At the ML-r2SCAN meta-GGA level, a film of Ba3Sr on a-HfSiO4, with 4.5 interfacial O atoms per nm² (remark: a learned potential made the glass) shows a work of separation W_sep without relaxation of 2.56 J/m².

At the ML-r2SCAN+rVV10 with HSE06 band edges level, the CaF2(110)/SrN2O6(111) interface shows a band offset VBM(CaF2) − VBM(SrN2O6) of -0.21 eV.

At the ML-r2SCAN meta-GGA level, a solid solution of zinc in silver at a temperature of 600 K shows a free energy of grain boundary segregation of -0.14 eV.

At the ML-r2SCAN+rVV10 level, the (130) surface of K3Ra2Hg2As4 (space group P1) shows a surface formation energy of 0.47 J/m².